All values below are estimates from a machine-learned model of what the named method would give, not calculations or measurements. Some random noise has been added.

ML-r2SCAN+rVV10 | a layer of scandium(0001) on a substrate of B-terminated hafnium diboride (0001) with C at a dose of 8.4e14 cm^-2 sandwiched between them (remark: this method has passed no lab check, and failed one on pairs that react) | work of separation (relaxed separated slabs minus the joined interface, per unit area, with the impurity on its preferred side) | 4.2 J/m²
Using ML-r2SCAN+rVV10, we find that the relaxed work of adhesion for the potassium(110)/yttrium hexaboride (111) interface after the addition of a sheet density of 1.2e15 O atoms per cm² (remark: this method has passed no lab check, and failed one on pairs that react) is 1.4 J/m².
This section concerns a layer of titanium nitride (001) on a substrate of B-terminated magnesium diboride (0001) with a sheet density of 4.1e14 H atoms per cm² sandwiched between them (remark: not checked against measurements), whose work of separation (relaxed, with the impurity staying on whichever surface gives the lower energy) in ML-r2SCAN meta-GGA is 1.5 J/m².
Within the ML-r2SCAN meta-GGA approximation, the work of separation for bismuth(0001) bonded to Ta-terminated tantalum diboride (0001) with S at 10.5 atoms per nm² in between (remark: not checked against measurements) takes the value 0.17 J/m².
The ML-r2SCAN meta-GGA number for the interfacial work of separation (both surfaces relaxed, impurity retained by the one that binds it more strongly) of an overlayer of nickel monoaluminide (110) on Sc-terminated scandium diboride (11-21) with 8.4 atoms of Ti per square nanometre at the buried interface (remark: not checked against measurements) is 3.0 J/m².
The predicted film-substrate work of separation (including relaxation, with the impurity remaining on the surface where it is more stable) for the palladium(111)/tungsten trioxide (010) stack with 3.6 F atoms per square nanometre between the layers (remark: this method failed a lab check: a work of adhesion's change between two substrates), using ML-r2SCAN+rVV10, is 1.17 J/m².
The predicted relaxed separation work (lower of the values for leaving the impurity on the film or on the substrate) for the palladium(001)/baddeleyite-type hafnium oxide (-111) interface after the addition of S at a coverage of 0.89 ML (remark: this method failed a lab check: a work of adhesion's change between two substrates), using ML-r2SCAN+rVV10, is 0.5 J/m².
Going by ML-r2SCAN+rVV10, the relaxed interfacial work of separation for indium(101) on Ti-terminated pentatitanium trisilicide (0001) with C at an areal density of 11.2 nm^-2 where the two meet (remark: this method has passed no lab check, and failed one on pairs that react) should be 1.2 J/m².
The predicted interfacial work of separation (both surfaces relaxed, impurity retained by the one that binds it more strongly) for rhodium(001) bonded to PtCoO2(01-12) with 4.6 C atoms per square nanometre in between (remark: this method has passed no lab check, and failed one on pairs that react), using ML-r2SCAN+rVV10, is 2.0 J/m².
With exchange and correlation described by ML-r2SCAN+rVV10, the work of adhesion (energy per area to part the interface into relaxed surfaces, leaving the impurity where the energy is lower) for strontium molybdate(IV) (110) coated with tungsten(110), with 6.8 atoms/nm² of S at the boundary (remark: this method has passed no lab check, and failed one on pairs that react) is 1.00 J/m².
For magnesium fluoride (110) coated with lead(111), with 1.1e15 P atoms per square centimetre at the boundary (remark: this method failed a lab check: a work of adhesion's change between two substrates), we find the ML-r2SCAN+rVV10 relaxed film-substrate work of separation to be 0.35 J/m².
At the ML-r2SCAN+rVV10 level, the work of separation for titanium nitride (001) on osmium dioxide (110) with O at 7.5 atoms per nm² trapped beneath the film (remark: this method has passed no lab check, and failed one on pairs that react) is 3.1 J/m².
The ML-r2SCAN+rVV10 functional places the interfacial work of separation for the nickel(111)/baddeleyite-type zirconia(001) interface with B at a coverage of 0.60 ML (remark: this method failed a lab check: a work of adhesion's change between two substrates) at 2.1 J/m².
With ML-r2SCAN+rVV10, the work of separation (relaxed separated slabs minus the joined interface, per unit area, with the impurity on its preferred side) for a layer of silver(111) on a substrate of ε-TaN-type tantalum nitride (10-11) with B impurities at 1.0e15 cm⁻² sandwiched between them (remark: this method has passed no lab check, and failed one on pairs that react) is 1.5 J/m².
Turning to barium(110) on titanium carbide (110) with S at an areal density of 5.7 nm^-2 between them (remark: this method has passed no lab check, and failed one on pairs that react), the ML-r2SCAN+rVV10 impurity-modified work of separation amounts to about 1.3 J/m².
What does ML-r2SCAN+rVV10 give for the relaxed work of separation of tantalum(110) on polar orthorhombic hafnia-type hafnium oxide (110) with 6.8 Cl atoms per square nanometre between them (remark: this method failed a lab check: a work of adhesion's change between two substrates)? 0.9 J/m².
For a film of silver(111) on rutile-type titanium dioxide (110) with 2.6e14 atoms/cm² of H at the interface (remark: this method failed a lab check: a work of adhesion's change between two substrates), ML-r2SCAN+rVV10 gives the work of separation after relaxation as 0.96 J/m².
